Surrogate-model predictions

With estimated HSE06, we obtain for a nearest-neighbor pair of a K atom at an interstitial site and Zr at a Hf site in monoclinic HfO2 a binding energy (positive if they attract) (Zr_Hf(0) + K_i(0) → Zr_Hf–K_i(0)) of 0.36 eV. With ML-predicted HSE06, we obtain for the nearest-neighbour configuration of the O interstitial and Zn at a site normally held by Ge in diamond-cubic Ge (space group Fd-3m) a binding energy (positive if they attract) (Zn_Ge(-2) + O_i(0) + h⁺ → Zn_Ge–O_i(-1)) of 0.13 eV. With ML-HSE06, we obtain for Al on C's site next to N on C's site in 3C-SiC a binding energy associated with Al_C(-1) + N_C(+1) → Al_C–N_C(0) of 0.71 eV. With ML-predicted HSE06, we obtain for a single As atom replacing N with Mo occupying one Si site as its nearest neighbour in Si2N2O (space group Cmc21) a binding energy with pair and constituents neutral of 0.76 eV. With ML-HSE06, we obtain for the N_As-F_i complex in zinc-blende GaAs a reaction energy gain for N_As(0) + F_i(+1) → N_As–F_i(+1) of 0.53 eV. With ML-HSE06, we obtain for tin on the silicon site next to a missing oxygen atom in α-quartz SiO2 a binding energy associated with Sn_Si(-1) + v_O(0) → Sn_Si–v_O(-1) of 1.89 eV. With ML-HSE06, we obtain for substitutional Ge on the Si site adjacent to one As atom in place of a host Si atom in β-Si3N4 a binding energy associated with As_Si(+1) + Ge_Si(0) → As_Si–Ge_Si(+1) of 0 eV. Calculations on the Na-on-Ga substitution with one Hf atom in place of a host Ga atom as its nearest neighbour in beta-Ga2O3 (space group C2/m) with ML-predicted HSE06 yield a binding energy (positive if they attract) (Hf_Ga(+1) + Na_Ga(0) → Hf_Ga–Na_Ga(+1)) of 0.29 eV. With surrogate HSE06, we obtain for a complex of Sb substituting for Y and interstitial Cl in bixbyite Y2O3 a pair binding energy at total charge +1 of 1.05 eV. Calculations on a vacancy of Si next to interstitial N in silicon with surrogate HSE06 yield a complex binding energy, v_Si(-1) + N_i(0) → v_Si–N_i(-1) of 2.76 eV. With estimated HSE06, we obtain for the first-neighbour pair formed by one Na atom in an interstitial position and one P atom in place of a host N atom in wurtzite GaN a stabilization energy of the pair in P_N(0) + Na_i(+1) → P_N–Na_i(+1) of 0.22 eV. With ML-HSE06, we obtain for the B_In-Sn_In complex in bixbyite In2O3 a binding energy when E_F lies at mid-gap of 0.07 eV.